crystal  space group  theory  transverse elastic wave velocity v_t [km/s]
In3S2  No. 43  ML-r2SCAN+rVV10  1.63
PdZrHf2  No. 123  ML-r²SCAN  2.11
Fe2Ga3Al6Sr18  No. 75  ML-r²SCAN  2.13
InRu2Ti3  No. 82  ML-r²SCAN  2.90
Zn3Sc  No. 194  ML-r²SCAN  2.33
LiK3SiO4  No. 14  ML-r²SCAN  2.95
Sn2H8CuN2O4Re  No. 2  ML-r2SCAN+rVV10  1.61
Ta2Ni2In  Cmmm  ML-r²SCAN  2.35
SnPt4Sm  No. 216  ML-r²SCAN  1.79
Pt2Pd2CrSc2La  No. 164  ML-r²SCAN  1.91
RhNiY2  No. 42  ML-r²SCAN  1.97
HfNiCuAl  P63mc  ML-r²SCAN  3.00